Surrogate-model predictions for real and hypothetical materials (not first-principles results).

We ran ML-r2SCAN meta-GGA on Lu3Fe5O12 (space group P1) and found that its ε(0) is 20.1. When potassium hydroxide (space group Pnma) is calculated with ML-r2SCAN meta-GGA, the ε(0) is 8.6. When Y3AsS3 (space group Pm-3m) is calculated with ML-r²SCAN and r²SCAN+rVV10, the ε(0) is 23.1. When Cd2SnO4 (space group Pbam) is calculated with ML-r²SCANh, the ε(0) is 12.7. We ran ML-PBEsol+U on K4Rb4IrF7 (space group R-3m) and found that its ε(0) is 9.0. We ran ML-r2SCAN meta-GGA on Zr2Ni2InSb (space group I-42d) and found that its ε(0) is 25.8. We ran ML-r²SCANh on MgTi5GePd3O18 (space group Cm) and found that its ε(0) is 25.8. When Y16VMo15O48 (space group P-1) is calculated with ML-r²SCAN+U and HSE06, the ε(0) is 15.6.